Rough figures, taken from calculations and perturbed at random.

In the case of an interstitial Na atom at the Si0.5Ge0.5-on-Si(110) interface (1.19×10¹⁴ cm⁻²) (remark: the alloy is an ordered stand-in), the dopant segregation energy (interface minus Si bulk) from approximate HSE06 hybrid DFT is about -0.23 eV.
For a substitutional C impurity (As or P site) at the In0.5Ga0.5As/InP(001) interface (1.43×10¹⁴ cm⁻²), the interfacial segregation energy relative to bulk InP expected from approximate r2SCAN meta-GGA is about -0.19 eV.
Turning to Si_Al, Si_Ga or Si_In at the In0.5Al0.5As/In0.5Ga0.5As(001) interface (1.44×10¹⁴ cm⁻²), the approximate HSE06 hybrid DFT interfacial segregation energy relative to bulk In0.5Al0.5As amounts to about -0.16 eV.
Approximate r2SCAN meta-GGA interfacial segregation energy relative to bulk Si0.5Ge0.5 for an interstitial F atom at the Si0.5Ge0.5-on-Si(001) interface (0.84×10¹⁴ cm⁻²) (remark: the alloy is an ordered stand-in): about 0.0 eV.
Approximate HSE06 hybrid DFT dopant segregation energy (interface minus Ge bulk) for Br_i at the Ge/Si(111) heterointerface (1.95×10¹⁴ cm⁻²) (remark: another sort of site lies lower): about -0.02 eV.
The approximate r2SCAN meta-GGA result for the interfacial segregation energy relative to bulk Si0.5Ge0.5 of Cl as an interstitial at the interface of Si0.5Ge0.5 on Si(111) (0.65×10¹⁴ per cm²) (remark: the alloy is an ordered stand-in) is 0.1 eV.
As for sulfur occupying Ge or Si lattice sites at the interface of germanium on (110)-oriented silicon (1.59×10¹⁴ cm⁻²), the dopant segregation energy (interface minus Si bulk) with approximate r2SCAN meta-GGA comes out at -0.2 eV.
For the interfacial segregation energy relative to bulk In0.5Al0.5As of a substitutional Se impurity (As or P site) at the In0.5Al0.5As/InP(001) interface (0.72×10¹⁴ cm⁻²), approximate r2SCAN meta-GGA yields about -0.09 eV.
Modelling a substitutional Mn impurity (Ga or In site) at the In0.5Ga0.5P/GaAs(001) interface (1.56×10¹⁴ cm⁻²) with approximate HSE06 hybrid DFT, one finds that the interfacial segregation energy relative to bulk In0.5Ga0.5P is about -0.07 eV.
The approximate r2SCAN meta-GGA value of the dopant segregation energy (interface minus Si bulk) for Be substituting for Ge or Si at the Si0.5Ge0.5/Si(110) heterointerface (1.19×10¹⁴ cm⁻²) (remark: the alloy is an ordered stand-in) is about -0.5 eV.
The value we adopt for the approximate r2SCAN meta-GGA interfacial segregation energy relative to bulk In0.5Ga0.5As of Se_As at the In0.5Al0.5As/In0.5Ga0.5As(001) interface (0.72×10¹⁴ cm⁻²) is 0.06 eV.
The table lists the approximate r2SCAN meta-GGA interfacial segregation energy relative to bulk In0.5Ga0.5As for Ge_Al, Ge_Ga or Ge_In at the In0.5Al0.5As/In0.5Ga0.5As(001) interface (1.44×10¹⁴ cm⁻²) as about 0.02 eV.
Next is Cd_Al, Cd_Ga or Cd_In at the In0.5Al0.5P/In0.5Ga0.5P(001) interface (1.55×10¹⁴ cm⁻²), where approximate r2SCAN meta-GGA puts the interfacial segregation energy relative to bulk In0.5Ga0.5P at about 0.1 eV.
Approximate r2SCAN meta-GGA dopant segregation energy (interface minus Si bulk) for B in place of Ge or Si at the interface of Ge on Si(001) (1.69×10¹⁴ per cm²): -0.31 eV.
The approximate HSE06 hybrid DFT number for the dopant segregation energy (interface minus Si bulk) of aluminum occupying Ge or Si lattice sites at the interface of germanium on (001)-oriented silicon (1.69×10¹⁴ cm⁻²) is -0.71 eV.
The approximate r2SCAN meta-GGA result for the interfacial segregation energy relative to bulk Si0.5Ge0.5 of Zn in place of Ge or Si at the interface of Si0.5Ge0.5 on Si(111) (1.95×10¹⁴ per cm²) (remark: the alloy is an ordered stand-in) is about 0.0 eV.
When a substitutional Sn impurity (Al or In site) at the In0.5Al0.5As/InP(001) interface (0.72×10¹⁴ cm⁻²) is treated with approximate r2SCAN meta-GGA, the interfacial segregation energy relative to bulk InP is 0.00 eV.
